Estimates from a network trained on simulations for real and hypothetical materials (not calculations)

## LiF(100)/rhombohedral GeTe(11-20) junction
ML-r2SCAN+rVV10 results
remark: this method failed a lab check
work of separation W_sep: 0.2 J/m^2